Estimates for ideal, clean interfaces

At the estimated r²SCAN+rVV10 level, a film of HoHg(110) [Pm-3m] on Ta(110) [Im-3m] shows a W$_{sep}$ of 2.99 J m⁻².
At the estimated r²SCAN+rVV10 level, a film of Ta(100) [Im-3m] on CuPN$_{2}$(101) [I-42d] (remark: this method failed a lab check: work of separation) shows a W$_{sep}$ of 3.95 J m⁻².
According to estimated r²SCAN+rVV10, a film of NiAl(110) [Pm-3m] on RbYS$_{2}$(10-14) [R-3m] (remark: this method failed a lab check: work of separation) has a W$_{sep}$ of 0.71 J m⁻².
According to estimated r²SCAN+rVV10, Ta(110) in contact with FeSi-type CoSi(110) (remark: this method has passed no lab check, and failed one on pairs that react) has a W$_{sep}$ of 4.2 J m⁻².